Machine-learning estimates, not calculations

monoclinic HfO2 in P21/c, Re-on-Hf substitution next to interstitial F; ML-estimated HSE06; binding energy with the Fermi level at mid-gap: 0.36 eV